| formula | space group | system | method | remark | result |
|---|---|---|---|---|---|
| germanium in tungsten at 600 K | - | - | ML-r2SCAN | - | grain-boundary segregation free energy ΔG_seg -1.51 eV |
| VTiCu6S8 | P-4m2 | - | ML-r2SCAN | - | enthalpy of formation -0.73 eV atom⁻¹ |
| titanium(0001)/yttrium orthosilicate (001) stack | - | - | ML-r2SCAN+rVV10 with HSE06 band edges | - | electron barrier height 2.07 eV |
| Al0.875Ga0.125Sb/Zn0.875Mg0.125Se on In0.55Ga0.45As(001) | - | - | ML-HSE06 + spin-orbit coupling | this method failed a lab check | valence band lineup (Al0.875Ga0.125Sb measured from Zn0.875Mg0.125Se) 1.48 eV |
| In2Mg7B10 | Pmn21 | - | ML-r2SCAN, from the Fermi surface | - | directionally averaged Drude plasma energy 4.63 eV |
| amorphous Pd–Te (14 at.% Pd and 86 at.% Te) | - | - | an ML model of a learned potential | - | density ρ 5.70 g cm⁻³ |
| amorphous Ge–As–Se–S (37 at.% Ge, 11 at.% As, 46 at.% Se and 6 at.% S) | - | - | ML-r2SCAN+rVV10 | a learned potential made the glass | Young's modulus (Y) 24.5 GPa |
| Bi5HfLa3 | P63/mcm | - | ML-r2SCAN | - | room-temperature resistivity 56 uOhm cm |
| InH16C4IN2O2 | C2 | - | ML-r2SCAN+rVV10 | - | hole effective mass 4.7 mₑ |
| I4/mcm CuAl2(110) on I41/amd SrCu2O2(100) | - | - | ML-r2SCAN+rVV10 with HSE06 band edges | this method failed a lab check | electron barrier height 1.36 eV |
| ordered Ba0.5Sr0.5AgOF | P-1 | oxygen vacancy (V_O) | ML-DD-RSH-CAM | further charges may be stable | acceptor level (0/-1) above E_v 3.79 eV |
| amorphous Ca0.9Ti0.1O1.1 on Si | - | - | ML-r2SCAN with hybrid band edges | a learned potential made the glass; this method failed a lab check | electron injection barrier 1.24 eV |
| fcc platinum(111) on a half-Heusler niobium iron antimonide (100) substrate | - | - | ML-r2SCAN+rVV10 with HSE06 band edges | this method failed a lab check | electron barrier height 0.54 eV |
| cerium(001)/tantalum hemicarbide (01−11) stack | - | - | ML-r2SCAN+rVV10 | this method failed a lab check | work of separation 3.12 J m⁻² |
| Sn3Cd2Rh4 | R-3m | - | ML-PBEsol | - | incompressibility 141 GPa |
| MgCN2 | I-42d | interstitial H | an ML model of the study of a defect (r2SCAN, against HSE06's band edges) | further charges may be stable | E_f(defect) at E_F = (E_V + E_C)/2 for the most favorable chemical potentials 2.13 eV |
| amorphous Si-Ta-Ba-Ca-O-N (cation ratio Si:Ta:Ba:Ca = 47:26:17:10, N/(N+O) = 0.18) | - | - | ML-r2SCAN with HSE06's shift | a learned potential made the glass; this method failed a lab check | predicted E_Tauc 4.26 eV |
| W3ULa3O12 | I41/a | - | ML-HSE06, on the structure from r2SCAN+U | - | ion-clamped dielectric constant 5.86 |
| Hg0.25Cd0.75Se/In0.5Al0.5As0.625Sb0.375 heterojunction, strained to AlSb (110) | - | - | ML-HSE06 + spin-orbit coupling | this method failed a lab check | valence band lineup (Hg0.25Cd0.75Se measured from In0.5Al0.5As0.625Sb0.375) -0.77 eV |
| Al4ReMn | P4/mmm | (1 0 1)-oriented surface | ML-r2SCAN | - | workfunction 4.18 eV |
| WCdCu2O6 | Fm-3m | - | ML-r2SCAN | - | electron effective mass m* 2.63 mₑ |
| YAl0.25In0.75O3/Sr0.5Pb0.5TiO3 heterojunction, strained to K0.5Na0.5Ta0.25Nb0.75O3 (001) | - | - | an ML model of a dielectric-dependent hybrid + spin-orbit coupling | this method failed a lab check | conduction band lineup (Sr0.5Pb0.5TiO3 measured from YAl0.25In0.75O3) -1.82 eV |
| AuIn2(111)/monolayer tin selenide contact | - | - | ML-r2SCAN+rVV10 with HSE06 band edges | this method failed a lab check | electron barrier height 0.65 eV |
| K5GaS4 | P21/c | - | ML-r2SCAN+rVV10 | - | shear modulus of elasticity 9.1 GPa |